A fitted model's guesses for materials that may not exist (not calculations)

Calculations on F6 In2 O2 [#69] with ML-r2SCAN+rVV10 (remark: without LO-TO splitting) yield a highest-frequency Γ mode without LO–TO splitting of 1525 cm-1.

Calculations on P2 S1 Se2 [#12] with ML-r2SCAN+rVV10 (remark: without LO-TO splitting) yield a highest-frequency Γ mode without LO–TO splitting of 460 cm-1.

Calculations on DyNb7O19 [P-6c2] with ML-r2SCANh (remark: without LO-TO splitting) yield a highest-frequency Γ mode without LO–TO splitting of 956 cm-1.

With ML-r2SCAN+U, we obtain for Cu1 La1 O6 Sn1 Tm1 [#7] (remark: without LO-TO splitting) a highest-frequency Γ mode without LO–TO splitting of 662 cm-1.

Calculations on Ba1 P3 [#14] with ML-r2SCAN+rVV10 (remark: without LO-TO splitting) yield a highest-frequency Γ mode without LO–TO splitting of 459 cm-1.

With ML-DFT-r2SCAN, we obtain for Ca1 Mg3 O4 [#47] (remark: without LO-TO splitting) a highest-frequency Γ mode without LO–TO splitting of 609 cm-1.

With ML-DFT-r2SCAN, we obtain for Li6 Mn2 N2 O1 S1 [#160] (remark: without LO-TO splitting) a highest-frequency Γ mode without LO–TO splitting of 702 cm-1.

Calculations on Be1 Hg1 S2 [#122] with ML-r2SCAN+rVV10 (remark: without LO-TO splitting) yield a highest-frequency Γ mode without LO–TO splitting of 537 cm-1.

With ML-r2SCAN+rVV10, we obtain for CaY2Te4 [P2/m] (remark: without LO-TO splitting) a highest-frequency Γ mode without LO–TO splitting of 204 cm-1.

Calculations on F12 Pd1 Sb2 [#2] with ML-r2SCAN+rVV10 (remark: without LO-TO splitting) yield a highest-frequency Γ mode without LO–TO splitting of 696 cm-1.

With ML-DFT-r2SCAN, we obtain for Ag3Fe2F14 [P-1] (remark: without LO-TO splitting) a highest-frequency Γ mode without LO–TO splitting of 602 cm-1.

Calculations on Na1 Nd1 Se2 [#166] with ML-r2SCAN+rVV10 (remark: without LO-TO splitting) yield a highest-frequency Γ mode without LO–TO splitting of 189 cm-1.

With ML-DFT-r2SCAN, we obtain for Er(CN2)F [Cmcm] (remark: without LO-TO splitting) a highest-frequency Γ mode without LO–TO splitting of 2166 cm-1.

With ML-DFT-r2SCAN, we obtain for Ga2 O4 Zn1 [#160] (remark: without LO-TO splitting) a highest-frequency Γ mode without LO–TO splitting of 715 cm-1.

Calculations on Cu1 O6 U1 V1 [#14] with ML-r2SCAN0 (remark: without LO-TO splitting) yield a highest-frequency Γ mode without LO–TO splitting of 966 cm-1.

With ML-r2SCANh, we obtain for Ca2 O6 Rh1 Sb1 [#115] (remark: without LO-TO splitting) a highest-frequency Γ mode without LO–TO splitting of 733 cm-1.